Estimates for ideal, clean interfaces

crystal & method & remark & ideal work of separation [J/m²] \\
\hline
Al(111) deposited on orthorhombic BaTiO$_3$(100) & ML-predicted r²SCAN+rVV10 & this method failed a lab check: work of separation & 1.37 \\
Pd(110) deposited on NaYS$_2$(0001) & ML-predicted r²SCAN+rVV10 & this method failed a lab check: work of separation & 0.98 \\